# Machine-learning estimates (not first-principles results)

Compound	Symmetry	Case	Method	Remark	Result
62.5SnO₂–25La₂O₃–12.5GeO₂ glass (mol%)	-	-	ML-r2SCAN meta-GGA	a learned potential made the glass	zero-frequency dielectric constant 17.4
44.2Al₂O₃–24.8SiO₂–10.9Ta₂O₅–20.2TiO₂ glass (mol%)	-	-	ML-r2SCAN meta-GGA	a learned potential made the glass	zero-frequency dielectric constant 10.1
amorphous Cr51Ba49 oxynitride with 46% N	-	-	ML-r2SCAN+rVV10	a learned potential made the glass	mass density ρ_m 5.06 g/cc
CaGe₃O₈Zn	P1̄	(0 0 1) face	ML-r2SCAN meta-GGA	-	ionization potential 6.71 eV
F₄GeMg	P2₁/c	-	ML-r2SCAN+U	-	bulk modulus B_0 48.3 GPa
LaOs2 on InGaP2(001)	-	-	ML-r2SCAN meta-GGA	-	interfacial energy -1.48 J/m²
amorphous Al59Ta31Si10 oxide	-	-	ML-HSE06 hybrid DFT	a learned potential made the glass	predicted gap with tail states 5.00 eV
Co₂Si–AlN (0001) interface	-	-	ML-r2SCAN with HSE06 band edges	this method failed a lab check	E_c − E_F at the interface 2.54 eV
CuGe₃Ir₄La₂	P321	-	ML-r2SCAN meta-GGA	-	plasma energy ħω_p 2.82 eV
PbTe₂W	P6₃/mmc	(101̄0) face	ML-r2SCAN meta-GGA	-	WF 4.14 eV
Fm-3m CoSi2(110) on P-4m2 CdZnTe2(100) [zincblende (110)]	-	-	ML-r2SCAN+rVV10	this method failed a lab check	separation work 1.09 J/m²
Ag₂Bi₂K₃Rb	Pm	tin incorporated on the bismuth sublattice	ML-DD-RSH-CAM	further charges may be stable	acceptor level (0/-1) above E_v 1.03 eV
amorphous H24Si32N34O10 at 2.362 g/cm³	-	-	ML-r2SCAN+rVV10	a learned potential made the glass	energy of formation ΔE_f -1.05 eV atom⁻¹
CaO	Fm-3m	V on Ca's site	ML-r2SCAN with HSE06 band edges	further charges may be stable	donor level (+1/0) above E_v 3.61 eV
I4/mmm WSi2(110) on P63/mmc MgMoN2(0001)	-	-	ML-r2SCAN+rVV10 with HSE06 band edges	this method failed a lab check	E_c − E_F at the interface 1.52 eV
In₃N₅W	I4̄2d	(1 1 0) face, from the bulk band edges	ML-HSE06 hybrid DFT	-	ionization potential 5.82 eV
Hf2CoCuSn2	P-4m2	-	ML-r2SCAN meta-GGA	-	predicted band-gap energy 0.31 eV
BaBi2O6	P-31m	K on Ba's site	ML-r2SCAN with HSE06 band edges	further charges may be stable	donor level (+1/0) above E_v 0.88 eV
Fe₄In₃P₂	I4̄m2	(0 0 1) face	ML-BEEF-vdW, on RPBE's structures	-	adsorption energy ΔE_H calculated with the BEEF-vdW functional 0.08 eV
stannite Ag₂CdS₄Sn	-	barium incorporated on the silver sublattice	ML-HSE06 hybrid DFT	further charges may be stable	acceptor level (0/-1) above E_v 1.47 eV
Si₀.₅₂Al₀.₃₁Sr₀.₁₇O₁.₂₃₉N₀.₂₉₁ glass	-	-	ML-r2SCAN meta-GGA	a learned potential made the glass	zero-frequency dielectric constant 7.7
Fm-3m NaCl(110) on R-3m CuAlO2(01-12), fit 2	-	-	ML-r2SCAN+rVV10	this method failed a lab check	separation work 0.44 J/m²
98.5SiO₂–1.5Al₂O₃ glass (mol%)	-	-	ML-r2SCAN meta-GGA	a learned potential made the glass	predicted gap with tail states 5.24 eV
Nb2Se5	Pm	(031) surface	ML-r2SCAN+rVV10	-	surface energy γ 0.30 J/m²